crystal, space group, theory, remark, result
amorphous (MgO)0.58(SiO2)0.36(HfO2)0.06, -, ML-r2SCAN+rVV10, a learned potential made the glass, energy of formation -3.05 eV/atom
Sn(100)–fluorite-structured PbF2(111) interface, -, ML-r2SCAN+rVV10, this method failed a lab check, work of separation 0.38 J/m²
Ba2Sb3Rh2, I4/mmm, ML-r2SCAN meta-GGA, -, electrical resistivity at 300 K 65 μΩ-cm
Ac1 Ge2 K2 Np1 S14 Sc4, P1, ML-r2SCAN+rVV10, -, CBM effective mass 5.0 mₑ